Machine-learning estimates for possibly hypothetical materials (not first-principles results)

lithium orthoantimonate (Li₃SbO₄) (I4̄3m, cubic) was studied in ML-r²SCAN, where its volume equals 9.5 Å³ per atom.

CsCa₆CrOF₁₅ (Cm, monoclinic) was studied in ML-r2SCAN+U, where its distance to the next conduction band of its spin equals 2.3 eV.

Y (0001) bonded to TaN-terminated TaN (101̄1) (tungsten carbide structure) was studied in ML-r2SCAN+rVV10 (remark: this method failed a lab check), where its work of adhesion (at most twice the metal's surface energy) equals 2.4 J/m².

Y₂W₃Si₄ (Pnma, orthorhombic) was studied in ML-r²SCAN, where its sunlight absorbed by an opaque piece equals 48 %.